Rough figures, taken from calculations and perturbed at random.

Within the approximate r²SCAN approximation, the binding energy (energy released on pairing) for C_O^{0} + C_O^{+} ⇌ (C_O-C_O)^{+} for the complex formed by a C substitutional on O and a C substitutional on O in beta-gallium oxide (C2/m, No. 12) takes the value 3.15 eV.
Evaluating the binding energy (energy released on pairing) for La_Hf^{-} + W_Hf^{3-} ⇌ (La_Hf-W_Hf)^{4-} for the complex formed by a La substitutional on Hf and a W substitutional on Hf in monoclinic hafnium oxide (remark: some electrons of La_Hf–W_Hf(-4) may be the host's own; some electrons of W_Hf(-3) may be the host's own) with approximate r²SCAN gives 0.40 eV.
Applied to the complex formed by a vacancy on the Zr sublattice and the H interstitial in monoclinic ordered Hf0.5Zr0.5O2 (Pc, No. 7, long-range-ordered alloy) (remark: the host may rearrange around v_Zr–H_i(0); the host may rearrange around v_Zr(-1); v_Zr can rearrange into a lower defect), approximate r²SCAN gives the binding energy (energy released on pairing) for V_Zr^{-} + H_i^{+} ⇌ (V_Zr-H_i)^{0} as about 1.6 eV.
Modelling the complex formed by a Mg substitutional on Ti and a Mg substitutional on Ti in anatase (titanium dioxide) (remark: the host may rearrange around Mg_Ti–Mg_Ti(-1)) with approximate HSE06, one finds that the binding energy (energy released on pairing) for Mg_Ti^{-} + Mg_Ti^{0} ⇌ (Mg_Ti-Mg_Ti)^{-} is 1.16 eV.
We consider F on O's site next to Zr on Al's site in α-Al2O3 (R-3c), for which the approximate PBE0 binding energy (energy released on pairing) for F_O^{+} + Zr_Al^{-} ⇌ (F_O-Zr_Al)^{0} is about 1.26 eV.
Here the binding energy (energy released on pairing) for Fermi energy at the valence band edge for the complex formed by a Cd substitutional on In and a vacancy on the In sublattice in indium phosphide (remark: Cd_In–v_In(0) can rearrange into a lower defect; the host may rearrange around Cd_In–v_In(0); Cd_In–v_In can rearrange into a lower defect; v_In(0) can rearrange into a lower defect; the host may rearrange around v_In(0); v_In can rearrange into a lower defect) is given by approximate HSE06 as 2.33 eV.
The approximate HSE06 value of the binding energy (energy released on pairing) for Fermi energy at the valence band edge for Ga on Ge's site next to a vacancy of O in rutile GeO2 (P42/mnm) is 0.74 eV.
Result for Al on In's site next to Si on In's site in bixbyite In2O3 (Ia-3), approximate HSE06 level, binding energy (energy released on pairing) for Al_In^{0} + Si_In^{+} ⇌ (Al_In-Si_In)^{+}: about -0.01 eV.
Result for B on Si's site next to vanadium (V, which isn't a vacancy) on Si's site in 4H-SiC (P63mc), approximate r²SCAN level, binding energy (energy released on pairing) for B_Si^{-} + vanadium_Si^{0} ⇌ (B_Si-vanadium_Si)^{-}: about 0.24 eV.
Next is the complex formed by a Cl substitutional on C and a vacancy on the C sublattice in 4H-silicon carbide (remark: Cl_C–v_C(-1) has rearranged away from the named sites), where approximate HSE06 puts the binding energy (energy released on pairing) for Fermi energy at the conduction band edge at 2.23 eV.
The approximate HSE06 functional places the binding energy (energy released on pairing) for Si_Al^{+} + Si_Al^{+} ⇌ (Si_Al-Si_Al)^{2+} for the complex formed by a Si substitutional on Al and a Si substitutional on Al in rhombohedral lanthanum aluminate (R-3c, No. 167) at -0.29 eV.
Using approximate HSE06, we find that the binding energy (energy released on pairing) for S_Si^{0} + Se_Si^{0} ⇌ (S_Si-Se_Si)^{0} for S on Si's site next to Se on Si's site in diamond cubic Si (Fd-3m) is about 2.0 eV.
The short answer is that the approximate PBE0 binding energy (energy released on pairing) for Li_Al^{0} + V_N^{2+} ⇌ (Li_Al-V_N)^{2+} for the complex formed by a Li substitutional on Al and a vacancy on the N sublattice in aluminum nitride is about 3.09 eV.
The approximate PBE0 prediction for the binding energy (energy released on pairing) for La_Zr^{2+} + Y_Zr^{0} ⇌ (La_Zr-Y_Zr)^{2+} of La on Zr's site next to Y on Zr's site in HfZrO4 (Pc, an ordered alloy) (remark: the host may rearrange around La_Zr–Y_Zr(+2); the host may rearrange around La_Zr(+2)) is 0.4 eV.
The binding energy (energy released on pairing) for C_O^{-} + C_O^{+} ⇌ (C_O-C_O)^{0} for the complex formed by a C substitutional on O and a C substitutional on O in baddeleyite-type hafnium oxide (remark: a level of C_O–C_O may be missing), according to approximate HSE06, is about 5.5 eV.
With the approximate r²SCAN functional, the binding energy (energy released on pairing) for Be_Si^{2-} + Be_Si^{-} ⇌ (Be_Si-Be_Si)^{3-} for the complex formed by a Be substitutional on Si and a Be substitutional on Si in 4H-silicon carbide (remark: Be_Si–Be_Si can rearrange into a lower defect) works out to -0.43 eV.
When the complex formed by a B substitutional on Mg and a Ga substitutional on Mg in magnesium oxide (remark: B_Mg–Ga_Mg(-3) has rearranged away from the named sites; the host may rearrange around B_Mg–Ga_Mg(-3); some electrons of B_Mg–Ga_Mg(-3) may be the host's own; some electrons of B_Mg(-2) may be the host's own) is treated with approximate HSE06, the binding energy (energy released on pairing) for B_Mg^{2-} + Ga_Mg^{-} ⇌ (B_Mg-Ga_Mg)^{3-} is about 1.53 eV.
Estimated binding energy (energy released on pairing) for Fermi energy at the conduction band edge for the complex formed by substitutional Sn and the O interstitial in germanium (approximate HSE06): 0.20 eV.
